Estimates, from a fitted model

# ML-estimated energy gap [eV]; ML-estimated high-frequency permittivity; ML-estimated bulk modulus K [GPa]; ML-estimated formation enthalpy [eV per atom]; ML-estimated volume per atom V₀ [Å³]
InP₀.₉₆As₀.₀₄ | 1.32 9.5 68 -0.35 25.4
CeAgS₂ | 1.70 6.9 66 -1.61 22.6
HoCsO₂ | 4.71 3.68 86 -3.00 18.36
Mg₄CaS₈ | 3.17 4.82 56 -1.40 20.4
CdRb₂Si₃S₈ | 3.67 4.07 23.0 -1.10 25.5
SnBaRb₄Se₅ | 2.23 4.10 18.3 -1.36 35.9
In₂BAs₃O₁₂ | 4.25 2.98 60 -1.75 13.05
C2/m BiCr0.03Mn6.97O12 | 1.16 6.9 165 -1.92 10.53
Li0.95K0.05Cu3TiSe4 | 1.86 6.4 44.6 -0.78 20.9
RbZrAgTe3 | 0.54 9.8 26.6 -0.91 31.5
In2GaAsS6 | 2.42 6.2 29.7 -0.63 23.6
CsNdSe₃Zn | 2.52 5.2 25.3 -1.63 31.0
Zn₄K₁₀Si₄S₁₇ | 3.86 3.71 24.5 -1.30 25.3
Na3AgSn3Se8 | 1.76 6.5 24.1 -0.67 27.0
Cd₂Si₀.₄₈SnGe₀.₅₂P₄ | 1.63 9.9 75 -0.21 23.3
Fe₂Rb₆O₅ | 1.97 3.22 34.6 -1.50 22.2